A fitted model's guesses (not simulated directly)

Q: What does ML-DFT (r2SCAN) give for Li4ZrO4 in Cmcm?
A: The vibrational free energy (600 K) is -18 meV/atom.

Task: estimate the ML-r²SCAN+rVV10 result for Y<sub>2</sub>Sr<sub>2</sub>Se<sub>5</sub> in No. 164.
Answer: vibrational free energy (600 K) -193 meV/atom

Q: What does ML-DFT (r2SCAN) give for ZnCuY<sub>2</sub>P<sub>2</sub>O<sub>2</sub> in No. 115?
A: The vibrational free energy (600 K) is -106 meV/atom.

Q: What does ML-DFT (r2SCAN) give for Mg<sub>2</sub>Na<sub>5</sub> in No. 166?
A: The vibrational free energy (600 K) is -213 meV/atom.

Task: estimate the ML-DFT (r2SCAN) result for Fe5Ni4As4 in I4/m.
Answer: vibrational free energy (600 K) -143 meV/atom

Q: What does ML-r²SCAN+rVV10 give for MgSr<sub>2</sub>AsP in No. 36?
A: The vibrational free energy (600 K) is -159 meV/atom.

Q: What does ML-DFT (r2SCAN) give for Mg<sub>2</sub>Sc<sub>6</sub>O<sub>17</sub>B<sub>4</sub> in No. 8?
A: The vibrational free energy (600 K) is 4 meV/atom.

Q: What does ML-DFT (r2SCAN) give for Sb<sub>3</sub>Ga<sub>4</sub>Ni<sub>4</sub> in No. 71?
A: The vibrational free energy (600 K) is -179 meV/atom.

Task: estimate the ML-DFT (r2SCAN) result for VAgSrO<sub>4</sub> in No. 62.
Answer: vibrational free energy (600 K) -91 meV/atom

Q: What does ML-DFT (r2SCAN) give for Zr<sub>2</sub>MgO<sub>5</sub> in No. 15?
A: The vibrational free energy (600 K) is -35 meV/atom.

Q: What does ML-DFT (r2SCAN) give for Ga<sub>2</sub>Cr<sub>3</sub>ScH<sub>3</sub>O<sub>15</sub> in No. 14?
A: The vibrational free energy (600 K) is 7 meV/atom.

Q: What does ML-DFT (r2SCAN) give for actinium oxide (Ac<sub>2</sub>O<sub>3</sub>) in No. 164?
A: The vibrational free energy (600 K) is -122 meV/atom.

Task: estimate the ML-DFT (r2SCAN) result for Ni<sub>2</sub>PrB<sub>2</sub>N in No. 139.
Answer: vibrational free energy (600 K) -54 meV/atom

Q: What does ML-DFT (r2SCAN) give for TlBe2(BO3)Br2 in R32?
A: The vibrational free energy (600 K) is -63 meV/atom.

Task: estimate the ML-r²SCAN+rVV10 result for Zn<sub>3</sub>SiAg<sub>6</sub>Ge<sub>2</sub>Se<sub>12</sub> in No. 2.
Answer: vibrational free energy (600 K) -204 meV/atom

Task: estimate the ML-DFT (r2SCAN) result for Li2ZrGaF7 in Pca21.
Answer: vibrational free energy (600 K) -91 meV/atom